Estimates from a network trained on simulations for materials that may not exist

ML-r2SCAN predicts that Te3As4S3 [C2/m] (evaluated at temperature T = 300 K) has a C_v-weighted anharmonic phonon linewidth as % of frequency of 5.99. ML-r2SCAN gives CrNa2O4 [Pnma] a frequency of the strongest IR mode of 893 1/cm. ML-r2SCAN+rVV10 predicts that Zr11H13Cl2Br3OMo [P-1] has a formation energy per atom including spin-orbit coupling of -0.87 eV per atom. ML-r2SCAN gives Ag3GaIn2Mg6Se12 [I-42m] (evaluated at temperature T = 300 K) a κ-weighted median phonon relaxation time of 19.3 ps.